Machine-learning estimates, not calculations

wurtzite GaN (space group P63mc), Sb on Ga's site next to interstitial Fe | ML-estimated DFT-HSE06 (remark: shallow levels aren't counted) | (+2/+3) CTL above the VBM: 1.56 eV
ceria (CeO2) (space group Fm-3m), complex formed by an O vacancy defect and I incorporated on the O sublattice (Vac_{O}–I_{O}) | estimated DFT-HSE06 (remark: shallow levels aren't counted) | (+1/+3) CTL above the VBM: 2.84 eV
zinc-blende aluminum arsenide, complex formed by an interstitial O atom and an As vacancy defect (O_{i}–Vac_{As}) | surrogate DFT-HSE06 (remark: shallow levels aren't counted) | (0/+1) CTL above the VBM: 1.35 eV
monoclinic zirconia (space group P21/c), complex formed by an interstitial Mn atom and Ni incorporated on the Zr sublattice (Mn_{i}–Ni_{Zr}) | ML-predicted DFT-HSE06 (remark: shallow levels aren't counted) | (+1/+2) CTL above the VBM: 1.59 eV
rock-salt magnesium oxide, complex formed by an interstitial N atom and Al incorporated on the Mg sublattice (N_{i}–Al_{Mg}) | ML-predicted DFT-HSE06 (remark: shallow levels aren't counted) | (+2/+3) CTL above the VBM: 0.68 eV
HfZrO4 (space group Pc), Lu on Zr's site next to Mg on Zr's site, an ordered alloy | surrogate DFT-HSE06 (remark: shallow levels aren't counted) | (−3/−1) CTL above the VBM: 1.55 eV
alpha-Al2O3 (space group R-3c), Y on Al's site next to interstitial C | estimated DFT-HSE06 (remark: shallow levels aren't counted) | (+2/+4) CTL above the VBM: 2.11 eV
bixbyite indium oxide, complex formed by Na incorporated on the In sublattice and Ga incorporated on the In sublattice (Na_{In}–Ga_{In}) | ML-predicted DFT-HSE06 (remark: shallow levels aren't counted) | (−2/−1) CTL above the VBM: 1.31 eV